crystal  space group  functional  hole effective mass in the ab plane [mₑ]
CaCdAlAsS2  R3m  ML-r2SCAN+rVV10  0.4
ZnGeSb₂  I-42d  ML-r2SCAN+rVV10  0.25
SrTa₂O₃(PO₄)₂  R-3m  ML-r2SCAN  2.9
Sr₂Mn₃CuF₁₈  R32  ML-r2SCAN+U  30
CsBaYBr6  P312  ML-r2SCAN+rVV10  10
Sc₄GaFe₃Ag₈O₁₆  P-3m1  ML-r2SCAN  2.0
BaSrSSe  R3m  ML-r2SCAN+rVV10  1.0
Mg₂LiFeO₃Se  P4/nmm  ML-r2SCAN  0.5
Na₂PdF₆  P-3m1  ML-r2SCAN  6
K₉YH₆SI₄  P-3m1  ML-r2SCAN+rVV10  10
Sr5P3F  P63/mcm  ML-r2SCAN  0.4
Ba2TeS  R-3m  ML-r2SCAN+rVV10  0.7
Cs₂AmCl₄  I4/mmm  ML-r2SCAN+rVV10  3.0
ScInCu₂S₄  I-4m2  ML-r2SCAN  1.5
RbK₂Cd₂F₇  I4/mmm  ML-r2SCAN  1.3
Rb₄CaCl₆  R-3c  ML-r2SCAN+rVV10  15
Li₂La₃Nb₂Br₃O₉  P4/nmm  ML-r2SCAN  1.3
Ag₂PtBr₆  R-3  ML-r2SCAN+rVV10  2.8
Al₄Zn₆Co₅O₂₀  I-42d  ML-r2SCAN+rVV10  8
SrCaAg₂As₂  P-3m1  ML-r2SCAN  0.14
KCrSnCl6  P312  ML-r2SCAN+U+rVV10  11
Zn₁₂Te₉SeS₂  P3₁  ML-r2SCAN+rVV10  0.5
PaHTe₂  R3m  ML-r2SCAN+rVV10  1.1
SrZnPF  P4/nmm  ML-r2SCAN  0.4
CsNa₂AcSb₂  P-3m1  ML-r2SCAN+rVV10  1.0
Cs₃RbK₄Br₈  R-3m  ML-r2SCAN+rVV10  3
In₂YAs₃O₁₂  P6₃/m  ML-r2SCAN  14
Ce₂Ta₂O₇Cl₂  R-3m  ML-r2SCAN  26
Ra₄SnO₆  R3m  ML-r2SCAN  3
Ag₁₂I₆BrCl₂F₃  I-42m  ML-r2SCAN+rVV10  1.0
SrGa₂Cl₆  R3  ML-r2SCAN+rVV10  8
SrGa₂SnO₆  R3  ML-r2SCAN+rVV10  5